Estimates, from a fitted model

For each compound: ML-estimated fundamental band gap [electron volts]; ML-estimated enthalpy of formation [eV/atom]; ML-estimated thermal conductivity [W/(m K)]
Mn$_{0.5}$Fe$_{0.5}$O$_{2}$H$_{2}$ = 3.1 -1.33 2.62
EuSe$_{3}$ = 0.8 -1.23 2.49
In$_{0.9}$Ga$_{0.35}$As$_{0.1}$P$_{0.65}$ = 0.8 -0.25 2.33
Cs3Ca2PrCl10 = 7.0 -2.62 0.71
ClSi = 2.5 -0.80 3.81
IrLa$_{4}$Lu$_{3}$NO$_{11}$ = 1.9 -3.24 1.67
Mg$_{2}$TeSe = 3.5 -1.27 5.2
In$_{7}$As$_{4}$P$_{3}$ = 0.79 -0.33 15.6